At the ML model of the study of a defect (r2SCAN, against HSE06's band edges) level, interstitial Al in Li2BeTiTe4 (I-4) (remark: further charges may be stable) shows a defect's formation energy in mid-gap, under the growth that favours it of 1.5 eV.
According to ML-r2SCAN with HSE06's shift, amorphous Ti54Nb18Si17W11 oxide (remark: a learned potential made the glass; this method failed a lab check) has an estimated Tauc gap of 4.1 eV.
According to ML-r²SCAN, Ca₃WN₄ (Pbca) has a hole mass of 7 m_e.
According to ML-r2SCAN and r2SCAN+rVV10, KClO₂·3H₂O (P1̄) has a static dielectric constant of 4.8.
According to ML-r2SCAN+rVV10 with HSE06 band edges, monoclinic CuAl(001)/α-Cr₂O₃(011̄2), lattice match 2 (remark: this method failed a lab check) has an electron barrier of 1.6 eV.
At the ML-r²SCAN level, amorphous Si96Mg4 oxynitride with 25% N (remark: a learned potential made the glass) shows a static dielectric constant of 5.1.
At the ML-r²SCAN level, PdRe2Al (Fm-3m) shows an estimated band gap of 0.0 eV.
At the ML-r²SCAN level, Ta₂CuN (P6₃/mmc) shows a plasma frequency of 3.4 eV.